R-3 BiI3(0001) on P2/c ScTaO4(11-1); ML-r2SCAN+rVV10 (remark: this method failed a lab check); interface separation energy: 0.3 J/m²
Ba2Cu3RhSr3Zn4 (space group Pmm2); ML-r²SCAN; estimated energy gap: 0.0 eV
Rh(111) bonded to orthorhombic perovskite-structured CaZrO3(001); ML-r2SCAN+rVV10 with HSE06 band edges; Schottky barrier Φn: 2.3 eV
V14CrFe (space group Cmmm); ML-r²SCAN; heat of formation: 0.0 eV per atom